Y12Ru6Sn (Im-3) / ML-r2SCAN / spin polarization P of the electric current -5 %
V3Ru3In2 (Pmmm) / ML-r2SCAN / spin polarization P of the electric current 7 %